Calculated results with some random noise added

polar orthorhombic HfO2 [Pca21], Sr at a site normally held by Hf next to Y occupying one Hf site / approximate HSE06 (remark: the host may rearrange around Sr_Hf–Y_Hf(+2); the host may rearrange around Sr_Hf(+2)) / energy lowering upon pairing, Sr_Hf(+2) + Y_Hf(0) → Sr_Hf–Y_Hf(+2) -0.03 eV
wurtzite GaN [P63mc], Mn-on-Ga substitution with substitutional As on the N site as its nearest neighbour / approximate HSE06 / +1/0 charge-state transition energy above the VBM 0.97 eV
ZnS [F-43m], substitutional Cl on the S sublattice diffusing with a S vacancy in charge state +3, zinc-blende / approximate r2SCAN (remark: The guest and the vacancy have formal charges of one sign, so they may repel, and be kept together only by the definition) / energy barrier for diffusion (excluding formation) (in all three dimensions) 1.31 eV
quartz (SiO2) [P3221], C on Si's site next to interstitial Na / approximate HSE06 (remark: C_Si–Na_i can rearrange into a lower defect) / transition level below conduction band (+2/+1) 7.71 eV
A-type La2O3, complex of a N_O substitution and Si replacing a La atom / approximate HSE06 / +3/+2 level, VBM-referenced 2.16 eV
4H-SiC [P63mc], complex of a Cl atom occupying a C site and a Si vacancy / approximate HSE06 / transition level above valence band (+1/0) 1.21 eV
wurtzite AlN, substitutional Sc on the Al site and an empty Al lattice site side by side / approximate HSE06 (remark: Sc_Al–v_Al can rearrange into a lower defect) / +1/0 level, VBM-referenced 0.85 eV
Hf0.5Zr0.5O2 in hafnia's polar orthorhombic form, with Hf and Zr in alternate (001) planes, Zr monovacancy adjacent to a vacant O site / approximate HSE06 (remark: v_Zr can rearrange into a lower defect) / binding energy evaluated at mid-gap 2.75 eV
Ga2O3 [C2/m], Br migration by the interstitial mechanism, β-phase, charge +1 / approximate r2SCAN / migration barrier (along [0 1 0]) 0.43 eV
ZnTe [F-43m], vacancy of Zn next to interstitial H / approximate HSE06 / ε(0/-1) − E_V 0.14 eV
diamond-cubic Ge [Fd-3m], complex of an interstitial F atom and B at a site normally held by Ge at nearest-neighbour separation / approximate HSE06 / reaction energy gain for B_Ge(-1) + F_i(-1) → B_Ge–F_i(-2) -0.26 eV
TiC, Ge_Ti + V_Ti complex, rock-salt / approximate r2SCAN (remark: The search reached its limit of time before it had tried every likely hop, so a lower path is likelier than usual; The C atoms round a vacancy of Ti can bond to each other in many ways, of which a search meets only some) / long-range migration barrier (in all three dimensions) 3.87 eV